Q: What does ML-r2SCAN give for BaSrIn2Ga2 in Amm2?
A: The K0 is 37.5 GPa.

Task: estimate the ML-HSE06 + spin-orbit coupling result for the InAs/In0.0625Al0.4375Ga0.5As0.5Sb0.5 heterojunction on a (001) GaSb substrate (remark: this method failed a lab check).
Answer: barrier height for holes going from InAs to In0.0625Al0.4375Ga0.5As0.5Sb0.5 -0.26 eV

Q: What does ML-r²SCAN with hybrid band edges give for a-Al0.5Ti0.5O1.07N0.46/4H-SiC (remark: a learned potential made the glass; this method failed a lab check)?
A: The conduction band offset (CBO, barrier for electrons) is -0.46 eV.

Task: estimate the ML-r2SCAN result for Co3Sc on amorphous ZrO2 (remark: a learned potential made the glass).
Answer: unrelaxed interfacial separation energy per unit area 3.51 J m⁻²

Q: What does ML-r²SCAN+rVV10 with HSE06 band edges give for the Ca3SiO(001) (Pnma)/AlInN2(010) (Pmc21) [wurtzite (10-10)] interface?
A: The barrier height for holes going from Ca3SiO to AlInN2 is 2.29 eV.

Q: What does ML-PBEsol give for Ti2VAl in Cmcm?
A: The room-temperature resistivity is 101 micro-ohm cm.

Q: What does ML-r2SCAN give for Bi12TiO20 in I23?
A: The hole eff. mass is 1.97 m₀.

Task: estimate the ML-r²SCAN+rVV10 result for HBr in P31c.
Answer: elastic shear modulus 4.31 GPa

Task: estimate the ML-r²SCAN+rVV10 with HSE06 band edges result for Fm-3m LaSe(100) on P-4m2 AlGaAs2(100) [zincblende (110)] (remark: this method failed a lab check).
Answer: electron Schottky barrier 0.99 eV

Task: estimate the ML-r²SCAN+rVV10 with HSE06 band edges result for monolayer MoSi2N4 on ZrTe2 (remark: this method failed a lab check).
Answer: electron Schottky barrier 1.37 eV

Task: estimate the ML-r2SCAN result for a (0001)-oriented Ti3Ni20P6 surface in R3m.
Answer: work function Φ 4.91 eV

Task: estimate the ML-r²SCAN+U result for Sr2MgTiVSbO10 in Ima2.
Answer: elastic shear modulus 65 GPa

Q: What does ML-HSE06 + spin-orbit coupling give for the In0.6875Ga0.3125As0.875P0.125/AlAsSb (Sb content 25%) heterojunction on a (110) InP substrate (remark: this method failed a lab check)?
A: The barrier height for electrons going from In0.6875Ga0.3125As0.875P0.125 to AlAs0.75Sb0.25 is 0.83 eV.

Task: estimate the ML-r²SCAN+rVV10 result for a (010)-oriented KV3Se3 surface in P-1.
Answer: surface energy per unit area 0.36 J m⁻²

Task: estimate the ML-r2SCAN result for a neutral Ta vacancy defect in TiTa2Cr6 in I41/amd (Ta-rich conditions).
Answer: formation energy 3.82 eV

Q: What does ML-r²SCAN+rVV10 on a learned potential's paths give for N migration by the vacancy mechanism in C3H4KN3O4 in C2/m (charge: 2, path: the easiest)?
A: The migration barrier is 0.98 eV.

Task: estimate the ML-r2SCAN result for NiAlO(AsO4) in P21/c (remark: without LO-TO splitting).
Answer: highest Γ-point phonon frequency 970 1/cm

Task: estimate the ML-r2SCAN result for an YW/a-HfO2 stack (remark: a learned potential made the glass).
Answer: unrelaxed interfacial separation energy per unit area 3.36 J m⁻²

Task: estimate the ML-r²SCAN+rVV10 result for Ca(001)/α-cristobalite-structured SiO2(101) (remark: this method failed a lab check).
Answer: W_sep 0.40 J m⁻²

Q: What does ML-HSE06 + spin-orbit coupling give for the GaAsSb (Sb content 87.5%)/InAlAs (In content 12.5%) heterojunction on a (110) InAs substrate (remark: this method failed a lab check)?
A: The barrier height for electrons going from GaAs0.125Sb0.875 to In0.125Al0.875As is 0.01 eV.

Q: What does ML-r²SCAN with HSE06 band edges give for an As vacancy defect in Sr5As2Te2 in Cmcm (defect formation energy minimized over growth conditions) (remark: further charges may be stable)?
A: The defect formation energy at mid-gap is 0.32 eV.

Q: What does ML-r²SCAN+rVV10 give for the (101) surface of HgZn3Te4 in Pm?
A: The surface energy per unit area is 0.36 J m⁻².

Task: estimate the ML-r²SCAN+rVV10 result for Si(110) (Fd-3m) with a BaNb2O6(001) (C2221) overlayer, lattice match 3 (remark: this method failed a lab check).
Answer: W_sep 1.33 J m⁻²

Q: What does ML-r²SCAN+U give for a (110)-oriented Ni2TiS4 surface in Fd-3m (from the bulk band edges)?
A: The ionization potential (IP) is 6.13 eV.